Surrogate-model predictions

Task: estimate the surrogate HSE06 result for interstitial Si next to interstitial vanadium (V, which isn't a vacancy) in diamond cubic Si [Fd-3m].
Answer: binding energy (positive means attraction) for Si_i⁰ + vanadium_i⁺ ⇌ (Si_i–vanadium_i)⁺ 2.25 eV

Q: What does ML-HSE06 give for Zn on Zr's site next to a vacancy of Hf in HfZrO4 [Pc] (an ordered alloy)?
A: The energy released by the reaction Zn_Zr(-1) + v_Hf(0) → Zn_Zr–v_Hf(-1) is 1.05 eV.

Q: What does ML-predicted HSE06 give for a sodium atom at an interstitial site beside a Sn_Ga substitution in wurtzite GaN?
A: The reaction energy gain for Sn_Ga(+1) + Na_i(+1) → Sn_Ga–Na_i(+2) is -0.45 eV.

Task: estimate the ML-predicted HSE06 result for a complex of Te at a site normally held by O and the Mo_Ga substitutional defect at nearest-neighbour separation in beta-Ga2O3 [C2/m] (remark: shallow levels aren't counted).
Answer: transition level for +3/+2 relative to the VBM 1.39 eV

Q: What does ML-predicted r2SCAN give for vacancy-mediated Li_Mo (V_Mo partner) in Mo (bcc)?
A: The migration enthalpy is 1.3 eV.

Task: estimate the surrogate HSE06 result for a nearest-neighbor pair of strontium in place of one indium atom and lanthanum at a gallium site in CuAu-I ordered InGaAs2 [P-4m2] (an ordered alloy).
Answer: energy released by the reaction La_Ga(0) + Sr_In(-1) + h⁺ → La_Ga–Sr_In(0) 0.01 eV

Q: What does ML-predicted HSE06 give for a tellurium atom occupying an oxygen site beside substitutional tantalum on the hafnium sublattice in polar orthorhombic HfO2?
A: The neutral complex dissociation energy is 0.71 eV.

Q: What does ML-predicted HSE06 give for a nearest-neighbor pair of K replacing a Si atom and a Ge_Si substitution in α-quartz SiO2 [P3221] (remark: shallow levels aren't counted)?
A: The transition level for 0/-1 relative to the VBM is 1.95 eV.

Q: What does surrogate HSE06 give for a Si_Ga substitution next to a W_Ga substitution in 3C-GaP (remark: shallow levels aren't counted)?
A: The +1/0 transition level relative to the CBM (downward) is 0.69 eV.

Q: What does ML-estimated HSE06 give for Se substituting for C paired with an O interstitial in diamond (C)?
A: The binding energy for Se_C(+2) + O_i(0) → Se_C–O_i(+2) is 0.14 eV.

Q: What does ML-predicted HSE06 give for one Hf atom in place of a host Al atom adjacent to Sc on the La sublattice in rhombohedral LaAlO3 [R-3c]?
A: The binding energy (positive if they attract) (between neutral defects) is 0.21 eV.

Task: estimate the surrogate HSE06 result for sodium in place of one molybdenum atom next to a Nb_Mo substitution in bulk 2H-MoS2.
Answer: binding energy (positive if they attract) (Fermi level at the conduction band's bottom) -1.22 eV

Q: What does estimated HSE06 give for a nearest-neighbor pair of a W atom occupying a B site and a Nb_B substitution in cubic BN (remark: shallow levels aren't counted)?
A: The +1/0 thermodynamic level (from VBM) is 4.03 eV.

Q: What does ML-predicted HSE06 give for As on O's site next to Hf on Zr's site in monoclinic ZrO2 [P21/c]?
A: The binding energy, neutral complex from neutral partners is 0.01 eV.

Task: estimate the ML-predicted HSE06 result for the Al_In-Cl_O complex in bixbyite In2O3 [Ia-3].
Answer: binding energy (positive if they attract) (Fermi level at the conduction band's bottom) 0.38 eV

Q: What does estimated r2SCAN give for Ga_Te bound to a nearest-neighbour Te vacancy with charge -1 in ZnTe (zinc-blende)?
A: The migration enthalpy is 1.88 eV.

Task: estimate the ML-HSE06 result for Sr on Si's site next to interstitial N in hafnon, HfSiO4.
Answer: fixed-charge binding energy for Sr_Si(0) + N_i(+1) → Sr_Si–N_i(+1) 2.61 eV

Task: estimate the ML-estimated HSE06 result for Zr atom at an interstitial site in the +2 charge state in SiGe (ordered zinc-blende).
Answer: hopping barrier for long-range diffusion 1.88 eV

Q: What does ML-estimated HSE06 give for Ta on Al's site next to interstitial N in α-Al2O3 [R-3c] (remark: shallow levels aren't counted)?
A: The charge transition level (+3/+2) below the conduction band minimum is 6.49 eV.

Task: estimate the ML-HSE06 result for a nearest-neighbor pair of a beryllium interstitial and substitutional tin on the zinc sublattice in zinc-blende ZnS [F-43m] (remark: shallow levels aren't counted).
Answer: +4/+2 ionization level above the VBM 0.76 eV

Q: What does ML-estimated HSE06 give for Re on Si's site next to a vacancy of Si in ZrSiO4 [I41/amd]?
A: The binding energy (positive if they attract) (Re_Si(+2) + v_Si(-3) → Re_Si–v_Si(-1)) is 3.29 eV.

Q: What does ML-estimated HSE06 give for the N_O-Zn_Y pair in bixbyite Y2O3?
A: The binding energy (positive if they attract) (between neutral defects) is 1.87 eV.

Q: What does estimated HSE06 give for one C atom in place of a host Se atom directly beside the Se vacancy in bulk 2H-WSe2 (remark: shallow levels aren't counted)?
A: The transition level above valence band (0/-1) is 0.84 eV.

Q: What does estimated HSE06 give for the first-neighbour pair formed by one Na atom in place of a host In atom and As on the O sublattice in InGaZnO4 [P2/m] (an ordered alloy)?
A: The fixed-charge binding energy for As_O(0) + Na_In(-2) → As_O–Na_In(-2) is 0.33 eV.

Q: What does estimated HSE06 give for the Cu_C-Ge_C complex in 4H-SiC [P63mc] (remark: shallow levels aren't counted)?
A: The transition level above valence band (+1/0) is 0.8 eV.

Q: What does ML-predicted HSE06 give for Ta occupying one Al site next to Sn at a site normally held by Al in wurtzite AlN [P63mc]?
A: The binding energy, neutral complex from neutral partners is 1.58 eV.

Q: What does estimated HSE06 give for a K atom at an interstitial site beside substitutional Be on the Ge sublattice in diamond-cubic Ge?
A: The binding energy when E_F lies at mid-gap is 0.67 eV.

Task: estimate the ML-predicted r2SCAN result for mobile interstitial In in the +1 charge state in TiO2 [I41/amd] (anatase).
Answer: migration enthalpy 0.87 eV

Q: What does ML-r2SCAN give for interstitial Mo atoms [+4] in garnet Y3Al5O12?
A: The kinetic barrier to long-range diffusion is 1.5 eV.

Task: estimate the ML-r2SCAN result for interstitial Sb atoms in the +3 charge state in YF3 [Pnma] (orthorhombic).
Answer: long-range migration barrier 1.6 eV

Task: estimate the estimated HSE06 result for a single Sn atom replacing Si paired with a single Ta atom replacing Si at nearest-neighbour distance in β-Si3N4 (remark: shallow levels aren't counted).
Answer: distance of the -2/-3 level below the conduction band 0.33 eV

Q: What does ML-estimated HSE06 give for As substituting for O in the first coordination shell of one H atom in an interstitial position in hexagonal La2O3?
A: The binding energy evaluated at the conduction band's bottom is 0.2 eV.